Within an ML model of a dielectric-dependent hybrid with spin–orbit coupling, the β-Al1.25In0.5Ga0.25O3/β-Al0.25In0.25Ga1.5O3 heterojunction on β-Al1.5Ga0.5O3(010) (remark: this method failed a lab check) is found to have a conduction band discontinuity ΔEc (positive if higher in β-Al0.25In0.25Ga1.5O3) of -0.37 eV.

Within an ML model of a dielectric-dependent hybrid with spin–orbit coupling, BaSnO3/BiSc0.25In0.75O3 on BiScO3(001) (remark: this method failed a lab check) is found to have a conduction band discontinuity ΔEc (positive if higher in BiSc0.25In0.75O3) of 1.56 eV.

Within an ML model of a dielectric-dependent hybrid with spin–orbit coupling, the LaSc0.25Ga0.75O3/CaHfO3 heterojunction on LaAl0.75Sc0.25O3(001) (remark: this method failed a lab check) is found to have a conduction band discontinuity ΔEc (positive if higher in CaHfO3) of -0.09 eV.

Within an ML model of a dielectric-dependent hybrid with spin–orbit coupling, β-Al0.75Ga1.25O3/β-Al1.25In0.25Ga0.5O3 on β-Al0.5Ga1.5O3(−201) (remark: this method failed a lab check) is found to have a conduction band discontinuity ΔEc (positive if higher in β-Al1.25In0.25Ga0.5O3) of 0.17 eV.

Within an ML model of a dielectric-dependent hybrid with spin–orbit coupling, the LaSc0.75Al0.25O3/KNbO3 heterojunction on LaGa0.25In0.75O3(001) (remark: this method failed a lab check) is found to have a conduction band discontinuity ΔEc (positive if higher in KNbO3) of -3.22 eV.

Within an ML model of a dielectric-dependent hybrid with spin–orbit coupling, the β-AlGa0.5In0.5O3/β-Ga1.5In0.5O3 heterojunction on β-Ga2O3(001) (remark: this method failed a lab check) is found to have a conduction band discontinuity ΔEc (positive if higher in β-In0.5Ga1.5O3) of -0.44 eV.

the BaZrO3/Pb0.5Ba0.5HfO3 heterojunction on BaZr0.5Sn0.5O3(001) was studied in an ML model of a dielectric-dependent hybrid with spin–orbit coupling (remark: this method failed a lab check), where its conduction band discontinuity ΔEc (positive if higher in Ba0.5Pb0.5HfO3) equals -0.15 eV.

the Pb0.5Sr0.5TiO3/NaSbO3 heterojunction on LaInO3(001) was studied in an ML model of a dielectric-dependent hybrid with spin–orbit coupling (remark: this method failed a lab check), where its conduction band discontinuity ΔEc (positive if higher in NaSbO3) equals -1.51 eV.

the Ag0.5K0.5NbO3/Sr0.5Ba0.5TiO3 heterojunction on PbZr0.25Ti0.75O3(001) was studied in an ML model of a dielectric-dependent hybrid with spin–orbit coupling (remark: this method failed a lab check), where its conduction band discontinuity ΔEc (positive if higher in Ba0.5Sr0.5TiO3) equals 0.47 eV.

Within an ML model of a dielectric-dependent hybrid with spin–orbit coupling, the β-Al1.25In0.5Ga0.25O3/β-Ga2O3 heterojunction on β-AlGaO3(010) (remark: this method failed a lab check) is found to have a conduction band discontinuity ΔEc (positive if higher in β-Ga2O3) of -0.34 eV.

Within an ML model of a dielectric-dependent hybrid with spin–orbit coupling, PbTiO3/Ba0.5Ca0.5TiO3 on SrSnO3(001) (remark: this method failed a lab check) is found to have a conduction band discontinuity ΔEc (positive if higher in Ba0.5Ca0.5TiO3) of 0.05 eV.

the La0.5Y0.5Al0.5Ga0.5O3/PbTiO3 heterojunction on GdScO3(001) was studied in an ML model of a dielectric-dependent hybrid with spin–orbit coupling (remark: this method failed a lab check), where its conduction band discontinuity ΔEc (positive if higher in PbTiO3) equals -2.95 eV.

Within an ML model of a dielectric-dependent hybrid with spin–orbit coupling, the NaSbO3/LaSc0.75Al0.25O3 heterojunction on LaScO3(001) (remark: this method failed a lab check) is found to have a conduction band discontinuity ΔEc (positive if higher in LaAl0.25Sc0.75O3) of 3.91 eV.

the LaScO3/Sr0.5Pb0.5Hf0.75Ti0.25O3 heterojunction on SrTiO3(001) was studied in an ML model of a dielectric-dependent hybrid with spin–orbit coupling (remark: this method failed a lab check), where its conduction band discontinuity ΔEc (positive if higher in Sr0.5Pb0.5Hf0.75Ti0.25O3) equals -1.93 eV.

the AgNb0.25Ta0.75O3/Sr0.5Ba0.5TiO3 heterojunction on NdScO3(001) was studied in an ML model of a dielectric-dependent hybrid with spin–orbit coupling (remark: this method failed a lab check), where its conduction band discontinuity ΔEc (positive if higher in Ba0.5Sr0.5TiO3) equals 0.02 eV.

Within an ML model of a dielectric-dependent hybrid with spin–orbit coupling, the AgTaO3/SrTi0.25Sn0.75O3 heterojunction on NdScO3(001) (remark: this method failed a lab check) is found to have a conduction band discontinuity ΔEc (positive if higher in SrSn0.75Ti0.25O3) of 0.95 eV.

the Ba0.5Ca0.5Hf0.25Sn0.75O3/PbTiO3 heterojunction on KTaO3(001) was studied in an ML model of a dielectric-dependent hybrid with spin–orbit coupling (remark: this method failed a lab check), where its conduction band discontinuity ΔEc (positive if higher in PbTiO3) equals -1.14 eV.

the PbTi0.75Zr0.25O3/CaSnO3 heterojunction on KTaO3(001) was studied in an ML model of a dielectric-dependent hybrid with spin–orbit coupling (remark: this method failed a lab check), where its conduction band discontinuity ΔEc (positive if higher in CaSnO3) equals 0.64 eV.

Within an ML model of a dielectric-dependent hybrid with spin–orbit coupling, the NaNbO3/CaTi0.75Hf0.25O3 heterojunction on SrTiO3(001) (remark: this method failed a lab check) is found to have a conduction band discontinuity ΔEc (positive if higher in CaHf0.25Ti0.75O3) of 0.62 eV.

the KSbO3/Ba0.5Sr0.5Zr0.25Hf0.75O3 heterojunction on NdGaO3(001) was studied in an ML model of a dielectric-dependent hybrid with spin–orbit coupling (remark: this method failed a lab check), where its conduction band discontinuity ΔEc (positive if higher in Ba0.5Sr0.5Zr0.25Hf0.75O3) equals 3.95 eV.

Within an ML model of a dielectric-dependent hybrid with spin–orbit coupling, NaSbO3/La0.5Bi0.5LuO3 on PbZr0.25Ti0.75O3(001) (remark: this method failed a lab check) is found to have a conduction band discontinuity ΔEc (positive if higher in La0.5Bi0.5LuO3) of 2.59 eV.

Within an ML model of a dielectric-dependent hybrid with spin–orbit coupling, β-Al0.5Ga1.5O3/β-Al1.25In0.25Ga0.5O3 on β-In0.5Ga1.5O3(001) (remark: this method failed a lab check) is found to have a conduction band discontinuity ΔEc (positive if higher in β-Al1.25In0.25Ga0.5O3) of 0.31 eV.

Within an ML model of a dielectric-dependent hybrid with spin–orbit coupling, the β-Al1.25In0.25Ga0.5O3/β-AlGa0.5In0.5O3 heterojunction on β-Al1.25Ga0.75O3(001) (remark: this method failed a lab check) is found to have a conduction band discontinuity ΔEc (positive if higher in β-AlIn0.5Ga0.5O3) of -0.64 eV.

the SrSnO3/BaZrO3 heterojunction on LaAlO3(001) was studied in an ML model of a dielectric-dependent hybrid with spin–orbit coupling (remark: this method failed a lab check), where its conduction band discontinuity ΔEc (positive if higher in BaZrO3) equals 0.69 eV.